A fitted model's guesses for real and hypothetical materials (not first-principles results):

We ran ML-r²SCAN and r²SCAN+rVV10 on Ba3Ra9NiTe3S8 in P-1, triclinic and found that its electronic permittivity is 5.23.
When CaZr4(VO4)6 in R-3, rhombohedral is calculated with ML-HSE06 hybrid DFT, the electronic permittivity is 3.51.
When nickel(II) aluminate in C2/m, monoclinic is calculated with ML-PBEsol+U, the electronic permittivity is 3.62.
When Ba4Bi5I3O12 in Cm, monoclinic is calculated with ML-r2SCAN meta-GGA, the electronic permittivity by r2SCAN is 5.96.
When ZnSnTeO6 in P312, trigonal is calculated with ML-HSE06 hybrid DFT, the electronic permittivity is 3.79.
We ran ML-B3LYP on Ti2SnO6 in P-31m, trigonal and found that its electronic permittivity is 5.14.
When Li3CuBeS3 in Cm, monoclinic is calculated with ML-HSE06 hybrid DFT, the electronic permittivity is 4.63.
We ran ML-HSE06 hybrid DFT on Ba4Ta2WO12 in R3m and found that its electronic permittivity is 4.23.
When SrAl2O4 in Ama2 is calculated with ML-HSE06 hybrid DFT, the electronic permittivity is 2.65.
When SrMg3S4 in Cmmm, orthorhombic is calculated with ML-r2SCAN meta-GGA, the electronic permittivity by r2SCAN is 4.88.
We ran ML-PBEsol+U on WMoO4 in Cmmm and found that its electronic permittivity is 7.81.
When Y4Mg5Be3Se14 in R3 is calculated with ML-r²SCAN and r²SCAN+rVV10, the electronic permittivity is 6.06.